Machine-learning estimates, not calculations

Q: What does ML-estimated r2SCAN+rVV10 give for a film of CoAl(110) on fluorite-structured NiSi$_2$(110) (remark: this method has passed no lab check, and failed one on pairs that react)?
A: The ideal work of separation (W$_{sep}$) is 3.55 J m⁻².

Task: estimate the ML-estimated r2SCAN+rVV10 result for a Cmcm TaB(010)/Fm$\bar{3}$m NiSi$_2$(110) junction.
Answer: separation work 4.19 J m⁻²

Task: estimate the ML-estimated r2SCAN+rVV10 result for a Fm$\bar{3}$m Pd(110)/P$\bar{3}$m1 Tm$_2$O$_2$S(0001) junction (remark: this method failed a lab check: work of separation).
Answer: separation work 1.46 J m⁻²

Task: estimate the ML-estimated r2SCAN+rVV10 result for a P6$_3$/mmc CuS(0001)/Pnma BiCuS$_2$(001) junction (remark: this method failed a lab check: work of separation).
Answer: separation work 0.95 J m⁻²

Task: estimate the ML-estimated r2SCAN+rVV10 result for a Pnna BiNbO$_4$(010)/Pnnm OsP$_2$(010) junction.
Answer: separation work 0.87 J m⁻²

Q: What does ML-estimated r2SCAN+rVV10 give for P6/mmm SrAg5(10-10) on P6322 Ni3N(10-11)?
A: The separation work is 2.62 J m⁻².

Task: estimate the ML-estimated r2SCAN+rVV10 result for a Fm$\bar{3}$m ScB$_{12}$(111)/R$\bar{3}$m KNdTe$_2$(0001) junction (remark: this method failed a lab check: work of separation).
Answer: separation work 0.64 J m⁻²

Q: What does ML-estimated r2SCAN+rVV10 give for a P4/mmm Sr$_2$Nb$_5$O$_9$(001)/Pm$\bar{3}$m MgAu(110) junction?
A: The separation work is 1.15 J m⁻².

Task: estimate the ML-estimated r2SCAN+rVV10 result for a P6$_3$mc KSnAs(10$\bar{1}$0)/Fm$\bar{3}$m SrS(100) junction.
Answer: separation work 0.51 J m⁻²

Task: estimate the ML-estimated r2SCAN+rVV10 result for a Pm$\bar{3}$m Ca$_3$SnO(110)/P3$_2$21 SiO$_2$(10$\bar{1}$1) junction.
Answer: separation work 2.78 J m⁻²

Task: estimate the ML-estimated r2SCAN+rVV10 result for a Fm$\bar{3}$m Al(111)/Pm$\bar{3}$m LaMg(111) junction.
Answer: separation work 2.04 J m⁻²

Task: estimate the ML-estimated r2SCAN+rVV10 result for a film of Sr(111) on rock salt-structured SrO(110) (remark: this method failed a lab check: a work of adhesion's change between two substrates).
Answer: ideal work of separation (W$_{sep}$) 1.12 J m⁻²

Task: estimate the ML-estimated r2SCAN+rVV10 result for a Fm$\bar{3}$m ScB$_{12}$(110)/Fm$\bar{3}$m HfO$_2$(110) junction (remark: this method failed a lab check: work of separation).
Answer: separation work 2.88 J m⁻²

Task: estimate the ML-estimated r2SCAN+rVV10 result for an I4/mcm Mo$_5$Ge$_3$(110)/P6$_3$/mmc V$_2$AlC(0001) junction.
Answer: separation work 4.83 J m⁻²

Q: What does ML-estimated r2SCAN+rVV10 give for Pmn21 WTe2(001) on Imm2 Cu2GeTe3(101)?
A: The separation work is 0.44 J m⁻².

Q: What does ML-estimated r2SCAN+rVV10 give for an Im$\bar{3}$m Mo(100)/Pm$\bar{3}$m MgAu(110) junction?
A: The separation work is 2.83 J m⁻².

Task: estimate the ML-estimated r2SCAN+rVV10 result for a film of Au(111) on TiSi-terminated Mn5Si3-structured Ti$_5$Si$_3$(10$\bar{1}$1) (remark: this method has passed no lab check, and failed one on pairs that react).
Answer: ideal work of separation (W$_{sep}$) 3.09 J m⁻²

Q: What does ML-estimated r2SCAN+rVV10 give for a P6$_3$/mmc Hf(10$\bar{1}$1)/Fm$\bar{3}$m CsF(100) junction (remark: this method failed a lab check: work of separation)?
A: The separation work is 1.02 J m⁻².

Task: estimate the ML-estimated r2SCAN+rVV10 result for a Fm$\bar{3}$m Cu(100)/Pm$\bar{3}$m YAg(110) junction.
Answer: separation work 2.84 J m⁻²

Q: What does ML-estimated r2SCAN+rVV10 give for a film of Co(0001) on Ti-terminated Mn5Si3-structured Ti$_5$Si$_3$(10$\bar{1}$1) (remark: this method has passed no lab check, and failed one on pairs that react)?
A: The ideal work of separation (W$_{sep}$) is 4.05 J m⁻².

Task: estimate the ML-estimated r2SCAN+rVV10 result for a film of Ir(001) on Nb-terminated 211 MAX-structured Nb$_2$AlC(0001) (remark: this method has passed no lab check, and failed one on pairs that react).
Answer: ideal work of separation (W$_{sep}$) 7.04 J m⁻²

Task: estimate the ML-estimated r2SCAN+rVV10 result for a P6$_3$/mmc Ru(10$\bar{1}$1)/P$\bar{6}$2m Pd$_2$Si(10$\bar{1}$0) junction.
Answer: separation work 4.26 J m⁻²

Task: estimate the ML-estimated r2SCAN+rVV10 result for a Pm$\bar{3}$m TiRu(100)/P6$_3$/mmc PtSn(10$\bar{1}$0) junction.
Answer: separation work 3.38 J m⁻²

Task: estimate the ML-estimated r2SCAN+rVV10 result for a P6$_3$/mmc Pm(0001)/I4/mmm Sr$_4$As$_2$O(001) junction (remark: this method failed a lab check: work of separation).
Answer: separation work 1.02 J m⁻²

Task: estimate the ML-estimated r2SCAN+rVV10 result for Pm-3m ThTe(111) on Immm Li2PdO2(011) (remark: this method failed a lab check: work of separation).
Answer: separation work 2.39 J m⁻²

Task: estimate the ML-estimated r2SCAN+rVV10 result for P6/mmm YB2(11-20) on Cmcm ZrSi2(001).
Answer: separation work 2.24 J m⁻²

Task: estimate the ML-estimated r2SCAN+rVV10 result for a P6$_3$/mmc Ti$_2$AlN(0001)/Pm$\bar{3}$m NiAl(111) junction.
Answer: separation work 4.5 J m⁻²

Q: What does ML-estimated r2SCAN+rVV10 give for a Pm$\bar{3}$m VIr$_3$(110)/P$\bar{6}$2m Pt$_2$Ge(10$\bar{1}$0) junction?
A: The separation work is 4.17 J m⁻².

Q: What does ML-estimated r2SCAN+rVV10 give for P63/mmc Nb4AlC3(0001) on P63/mmc BaNiO3(10-10) (remark: this method failed a lab check: work of separation)?
A: The separation work is 3.54 J m⁻².

Q: What does ML-estimated r2SCAN+rVV10 give for a P4$_2$/mnm IrO$_2$(100)/P$\bar{3}$m1 PtSe$_2$(0001) junction?
A: The separation work is 0.69 J m⁻².

Q: What does ML-estimated r2SCAN+rVV10 give for a Pnma Ir$_2$Si(001)/Fm$\bar{3}$m Ir$_2$P(100) junction?
A: The separation work is 4.55 J m⁻².

Task: estimate the ML-estimated r2SCAN+rVV10 result for a film of Ga(010) on molybdite-structured MoO$_3$(100) (remark: this method failed a lab check: a work of adhesion's change between two substrates).
Answer: ideal work of separation (W$_{sep}$) 0.99 J m⁻²